Estimated by a model fitted to DFT

Within ML-r²SCAN+rVV10, Fm-3m NdTe(100) on Fd-3m MgCu2(100) is found to have a work of separation of 1.39 J/m².
cubic MgRh₂O₄(110)/rhombohedral KDyS₂(10-14) was studied in ML-r²SCAN+rVV10, where its work of separation equals 1.64 J/m².
Fd-3m ScNi2(111) on P4/mmm Ba2Nb5O9(001) was studied in ML-r²SCAN+rVV10, where its work of separation equals 2.85 J/m².
tetragonal CuAu(110)/tetragonal HfH₂(101) was studied in ML-r²SCAN+rVV10, where its work of separation equals 2.52 J/m².
rhombohedral PtTe(0001)/C15 ScNi₂(100) was studied in ML-r²SCAN+rVV10, where its work of separation equals 2.18 J/m².
Within ML-r²SCAN+rVV10, orthorhombic CoB(210)/tetragonal Zr₃Te(110) is found to have a work of separation of 4.44 J/m².
tetragonal Dy₂O₂Te(103)/tetragonal BaTe₃(100) was studied in ML-r²SCAN+rVV10, where its work of separation equals 0.43 J/m².
cubic Co₂MnGa(110)/rhombohedral RbHoS₂(10-14) was studied in ML-r²SCAN+rVV10 (remark: this method failed a lab check: work of separation), where its work of separation equals 1.21 J/m².
cubic MgSe(100)/tetragonal HgI₂(001) was studied in ML-r²SCAN+rVV10, where its work of separation equals 0.2 J/m².
Within ML-r²SCAN+rVV10, fcc Al(111)/orthorhombic Pb₃O₄(100) (remark: this method failed a lab check: work of separation) is found to have a work of separation of 3.17 J/m².
Hf(0001) on SiO2(0001) (quartz structure) was studied in ML-r²SCAN+rVV10 (remark: this method failed a lab check: a work of adhesion's change between two substrates), where its work of separation equals 0.36 J/m².
Within ML-r²SCAN+rVV10, hexagonal TaSi₂(0001)/cubic LaCd(111) is found to have a work of separation of 2.49 J/m².